Rough figures, taken from calculations and perturbed at random

| compound | symmetry | system | theory | remark | result |
|---|---|---|---|---|---|
| monoclinic HfO2 | P21/c | In_Hf substitutional defect and Ba occupying one Hf site side by side | approximate HSE06 | the host may rearrange around Ba_Hf–In_Hf(0); the host may rearrange around Ba_Hf–In_Hf(-1) | 0/-1 charge-state transition energy above the VBM 0.28 eV |
| wurtzite AlN | P63mc | Ga on Al's site next to Mg on Al's site | approximate HSE06 | - | 0/-1 level relative to the VBM 0.11 eV |
| alpha-quartz GeO2 | - | Al atom occupying a Ge site paired with a vacancy on the O site | approximate HSE06 | - | transition level above valence band (0/-1) 3.87 eV |
| wurtzite GaN | - | complex of a Sc atom occupying a Ga site and a Be interstitial | approximate HSE06 | at or just beyond a band edge in HSE06 | ε(+2/+1) − E_V 3.15 eV |
| B1 MgO | - | O vacancy beside substitutional N on the O sublattice | approximate HSE06 | - | transition level above valence band (+1/0) 3.17 eV |
| Hf0.5Zr0.5O2 in hafnia's polar orthorhombic form, with Hf and Zr in alternate (001) planes | - | tantalum atom occupying a hafnium site next to an Y_Hf substitution | approximate HSE06 | - | +1/0 level, VBM-referenced 0.34 eV |
| m-ZrO2 | - | N on the O sublattice with one N atom in place of a host O atom as its nearest neighbour | approximate HSE06 | - | +1/-2 ionization level above the VBM 2.58 eV |
| 4H-SiC | - | single Ge atom replacing Si as a nearest neighbour of a single Al atom replacing Si | approximate HSE06 | - | position of the 0/-1 level above the VBM -0.48 eV |
| α-quartz SiO2 | - | P on Si's site next to interstitial O | approximate HSE06 | - | +1/0 level, VBM-referenced 2.84 eV |